Machine-learning estimates, not calculations

Co(0001)/V-terminated V3Si(001) interface by ML-r2SCAN+rVV10 (remark: this method has passed no lab check, and failed one on pairs that react) → work of separation 4.14 J/m²
TiSi2-type RuAl2(001)/rhombohedral AlF3(0001) by ML-r2SCAN+rVV10 → work of separation 0.88 J/m²
α-Th(100)/tetragonal HfSiS(001) by ML-r2SCAN+rVV10 → work of separation 1.97 J/m²
Ca(001)/SrSnO3(001) interface by ML-r2SCAN+rVV10 (remark: this method failed a lab check: a work of adhesion's change between two substrates) → work of separation 2.72 J/m²
hexagonal BN(0001)/PuBr3-type DyCl3(010) by ML-r2SCAN+rVV10 → work of separation 0.24 J/m²
Im-3m Na(100) on P63/mmc TiSe(10-10) by ML-r2SCAN+rVV10 → work of separation 0.68 J/m²
rhombohedral Y2C(0001)/orthorhombic Pd3B(010) by ML-r2SCAN+rVV10 → work of separation 3.03 J/m²
cubic SrTl(110)/cubic Ca3BiN(110) by ML-r2SCAN+rVV10 (remark: this method failed a lab check: work of separation) → work of separation 0.88 J/m²
C15 LuIr2(111)/fcc Pd(111) by ML-r2SCAN+rVV10 → work of separation 4.31 J/m²
rock-salt InTe(100)/cubic HoTe(100) by ML-r2SCAN+rVV10 → work of separation 1.1 J/m²
hexagonal LiPd(10-11)/orthorhombic Ag2GeO3(001) by ML-r2SCAN+rVV10 (remark: this method failed a lab check: work of separation) → work of separation 2.64 J/m²
Fe(110)/ZnTiO3(0001) interface by ML-r2SCAN+rVV10 (remark: this method failed a lab check: a work of adhesion's change between two substrates) → work of separation 1.38 J/m²